Estimates from a network trained on simulations for real and hypothetical materials (not first-principles results).

Cerium replacing germanium in GeO2 in P3121, #152 was studied in ML-r²SCAN with HSE06 band edges (remark: further charges may be stable), where its trap level Et − Ev (0/-1) equals 5.02 eV.
O_S in Al1 Ga2 In1 S6 in #15 was studied in ML-r²SCAN with HSE06 band edges (remark: further charges may be stable), where its trap level Et − Ev (0/-1) equals 2.40 eV.
Li_Cd in Ag1 Cd2 In1 S4 in #121 was studied in ML-HSE (remark: further charges may be stable), where its trap level Et − Ev (0/-1) equals 0.11 eV.
Within ML-r²SCAN with HSE06 band edges, P on S's site in Be5Te3S2 in I-4m2 (remark: further charges may be stable) is found to have a trap level Et − Ev (0/-1) of 0.47 eV.
Within ML-r²SCAN with HSE06 band edges, Si on B's site in BaHf(BO3)2 in R-3c (remark: further charges may be stable) is found to have a trap level Et − Ev (0/-1) of 4.08 eV.
Si_As in As1 Be1 Na1 in #194 was studied in ML-r²SCAN+rVV10 with HSE06 band edges (remark: further charges may be stable), where its trap level Et − Ev (0/-1) equals 0.42 eV.
Ni_Ga in Bi1 Ga1 In2 S6 in #11 was studied in ML-HSE (remark: further charges may be stable), where its trap level Et − Ev (0/-1) equals 0.53 eV.
Zn_Al in ordered Ga0.5Al0.5As in #122 was studied in ML-r²SCAN with HSE06 band edges (remark: further charges may be stable), where its trap level Et − Ev (0/-1) equals 0.02 eV.
Vac_F in Ag1 F4 Y1 in #123 was studied in ML-DD-RSH-CAM (remark: further charges may be stable), where its trap level Et − Ev (0/-1) equals 6.63 eV.
Ni on Zn's site in AgZn3GaS5 in P1 was studied in ML-r²SCAN+rVV10 with HSE06 band edges (remark: further charges may be stable), where its trap level Et − Ev (0/-1) equals 1.97 eV.
Within ML-r²SCAN with HSE06 band edges, N_O in B6 Ba7 O18 Zr1 in #148 (remark: further charges may be stable) is found to have a trap level Et − Ev (0/-1) of 2.14 eV.
Al_Si in pectolite (NaCa2Si3O8(OH)) was studied in ML-r²SCAN with HSE06 band edges (remark: further charges may be stable), where its trap level Et − Ev (0/-1) equals 1.73 eV.
Within ML-r²SCAN with HSE06 band edges, Vac_H in Ca2 H6 Sr1 in #71 (remark: further charges may be stable) is found to have a trap level Et − Ev (0/-1) of 3.40 eV.
Mg_In in ordered In0.125Al0.875N in #8 was studied in ML-r²SCAN with HSE06 band edges (remark: further charges may be stable), where its trap level Et − Ev (0/-1) equals 0.94 eV.
Within ML-HSE, Vac_B in Al4 B24 Be3 C4 in #118 (remark: further charges may be stable) is found to have a trap level Et − Ev (0/-1) of 0.56 eV.
Within ML-r²SCAN+rVV10 with HSE06 band edges, Cr_Sr in Ba3 N2 Sb2 Sr3 in #194 (remark: further charges may be stable) is found to have a trap level Et − Ev (0/-1) of 1.00 eV.